Estimates, from a fitted model

# ML-estimated volume per atom V₀ [Å³ per atom]; ML-estimated thermal conductivity [W/(m K)]
Gd2NiO5Sr, 13.4 2.32
BNaS6Si2, 21 1.70
Ca2O6PW, 12.8 3.01
BPbPt5, 15.2 21.0
SrCoSi2 (Fm-3m), 18.6 16.4
FeNb2O9Sr3, 12.8 1.81
F2O2PtRb2, 18.1 1.45
CoGe5Yb, 17.8 11.6
ClO2PSr, 18.0 1.73
Br9Cs3Gd2, 37 0.54
Br2Mo, 29 1.74
BCl3H4N2O6Te, 14.4 1.23
BiIrLaO6, 14.6 2.52
Ge3Hg4Li2MgO12, 12.9 1.65
Pr3Sn13Ru4, 23 6.5
C6N2O2PbTi5, 11.6 12.2
C3VZr, 10.5 18.1
FeAlGe, 14.1 12.1
CaFeNaO7Si2 (P2_1/c), 11.8 3.04
Ag2B8H16N8Pt, 10.0 2.41
Cu2Mn3Sr, 18.8 9.1
H2S8Se2Zn, 22 1.14
Cl2La4Lu2O13V2, 15.6 2.51
CInTb3, 24 2.59